Rough figures, taken from calculations and perturbed at random

* wurtzite ZnO (P63mc), vacancy-mediated Sc diffusion on the Zn sublattice, 1- charge state: approximate r²SCAN migration energy in the (0 0 1) plane 1.66 eV